Machine-learning estimates, not calculations

Crystal  Space group  System  Theory  Migration barrier [eV]
SiC  P63mc  As migration by the interstitial mechanism, 4H, charge 0  estimated HSE06 hybrid DFT  1.69